Estimates, from a fitted model

For each compound: ML-estimated heat conductivity [W/(cm K)]; ML-estimated volume per atom [Å³]; ML-estimated melting point [K]
yttrium rhenium phosphide (YReP): 0.091, 17.88, 2268
CsRh2P2: 0.144, 22.0, 1513
Hg0.98Cd0.02Se: 0.0113, 28.2, 1011
lutetium gallium sulfide (Lu$_{3}$Ga$_{5}$S$_{12}$): 0.0213, 21.7, 1392
Ca$_{2.88}$Fe$_{0.09}$Mn$_{0.03}$C$_{0.1}$Al$_{1.9}$Si$_{3}$O$_{12}$: 0.060, 10.42, 1873
Cs2PbBr6: 0.00424, 36.3, 768
Li2CaS2: 0.074, 18.50, 1723
KLa(WSe$_{4}$)$_{2}$: 0.0091, 28.2, 1124
CaO3: 0.0262, 11.82, 1129
NbGeO$_{2}$: 0.175, 13.65, 1498
calcium thulium oxide (CaTm$_{2}$O$_{4}$): 0.0230, 13.55, 2415
WBi2Cu3Br2O8: 0.0160, 15.74, 1176
CsBa$_{6}$Cu$_{3}$BiF$_{22}$: 0.0095, 16.44, 1195
potassium cobalt antimonide (KCoSb): 0.0439, 28.3, 1011
tantalum cadmium selenide (Ta$_{4}$CdSe$_{8}$): 0.0141, 22.3, 1655
MnTaS3: 0.0452, 18.24, 1528
sodium cadmium tin selenide (Na$_{2}$CdSnSe$_{4}$) (#82): 0.0125, 28.8, 993
TeCl2F: 0.0086, 25.6, 389
zirconium magnesium nitride (Zr$_{4}$MgN$_{6}$): 0.060, 11.96, 2459
HoHS: 0.0472, 15.12, 1871
AlFeS$_{2}$Se: 0.0302, 20.0, 1283
samarium nickel arsenide (Sm$_{25}$Ni$_{49}$As$_{33}$): 0.064, 16.10, 1566
cobalt vanadium sulfide (CoV$_{2}$S$_{6}$) (#164): 0.064, 16.82, 1165
strontium osmium niobium oxide (Sr$_{2}$OsNbO$_{6}$): 0.0307, 12.67, 2054